Estimates for ideal, clean interfaces

| Compound | Theory | Remark | Result |
|---|---|---|---|
| Pmn21 Cu2MgSiSe4 (010) with an Im-3m W (110) overlayer | estimated r2SCAN+rVV10 | this method failed a lab check: work of separation | interface separation energy 1.81 J m⁻² |
| I-42d CuPN2(110) on Pmn21 AgCu2PS4(010) | estimated r2SCAN+rVV10 | - | interface separation energy 0.83 J m⁻² |
| I-42d CuAlTe2 (001) with a Pm-3m CsCl (100) overlayer | estimated r2SCAN+rVV10 | - | interface separation energy 0.94 J m⁻² |
| I41/amd TaBO4(110) on I41/amd NbBO4(110) | estimated r2SCAN+rVV10 | - | interface separation energy 1.24 J m⁻² |
| Cmcm TiSi2(021) on Pm-3m VRh3(110) | estimated r2SCAN+rVV10 | - | interface separation energy 4.97 J m⁻² |
| Pm-3n Cr3Si (100) with a P63/mmc Ti2AlN (0001) overlayer | estimated r2SCAN+rVV10 | - | interface separation energy 4.92 J m⁻² |
| Cmcm BaPdS2 (110) with a Fd-3m HfW2 (111) overlayer | estimated r2SCAN+rVV10 | this method failed a lab check: work of separation | interface separation energy 3.3 J m⁻² |
| Fd-3m Co3O4 (100) with an I41md NbAs (001) overlayer | estimated r2SCAN+rVV10 | this method failed a lab check: work of separation | interface separation energy 3.92 J m⁻² |
| P4/nmm InBi (001) with an I4/mmm In (001) overlayer | estimated r2SCAN+rVV10 | - | interface separation energy 0.59 J m⁻² |
| Fd-3m YPt2(110) on P21/m HfSe3(001) | estimated r2SCAN+rVV10 | this method failed a lab check: work of separation | interface separation energy 1.74 J m⁻² |
| P-6m2 TaN (10-10) with a Fd-3m SrPd2 (111) overlayer | estimated r2SCAN+rVV10 | - | interface separation energy 1.95 J m⁻² |
| Fe(110) on TaN-ended Ta2N(−12−11) (ε-Fe2N structure) | estimated r2SCAN+rVV10 | this method has passed no lab check, and failed one on pairs that react | work of interfacial separation per unit area 4.18 J m⁻² |
| P63/mmc NiAs (10-11) with a Fm-3m Ac (111) overlayer | estimated r2SCAN+rVV10 | - | interface separation energy 2.8 J m⁻² |
| P21/c Ca3WO6 (10-1) with an Im-3m Nb (110) overlayer | estimated r2SCAN+rVV10 | this method failed a lab check: work of separation | interface separation energy 2.28 J m⁻² |
| Pnnm RuP2 (010) with a Pm-3m Ni3Si (111) overlayer | estimated r2SCAN+rVV10 | this method failed a lab check: work of separation | interface separation energy 3.25 J m⁻² |
| Im-3m Mo (100) with a P6422 TaSi2 (10-10) overlayer | estimated r2SCAN+rVV10 | - | interface separation energy 5.05 J m⁻² |
| Be(0001) on PtCoO2(01−12) (delafossite structure) | estimated r2SCAN+rVV10 | this method has passed no lab check, and failed one on pairs that react | work of interfacial separation per unit area 3.04 J m⁻² |
| Pm-3m SrZrO3 (110) with a Fd-3m MgAl2O4 (110) overlayer | estimated r2SCAN+rVV10 | - | interface separation energy 2.89 J m⁻² |
| R-3m Y2C (0001) with a Pm-3m CoGa (111) overlayer | estimated r2SCAN+rVV10 | - | interface separation energy 3.22 J m⁻² |
| I-4 Cu2ZnSnS4 (100) with a P-421c Pd4Se (001) overlayer | estimated r2SCAN+rVV10 | this method failed a lab check: work of separation | interface separation energy 2.27 J m⁻² |
| F-43m GaP (111)A with a P4/nmm NdOCl (001) overlayer | estimated r2SCAN+rVV10 | - | interface separation energy 0.31 J m⁻² |
| Im-3m Nb (100) with a C2/m Ni3Sn4 (100) overlayer | estimated r2SCAN+rVV10 | - | interface separation energy 3.85 J m⁻² |
| Cmcm Zr3AlN(021) on P-6m2 MoP(10-10) | estimated r2SCAN+rVV10 | - | interface separation energy 3.93 J m⁻² |
| Pm-3m Ti3InN (110) with a Pm-3m NbIr3 (100) overlayer | estimated r2SCAN+rVV10 | - | interface separation energy 5.78 J m⁻² |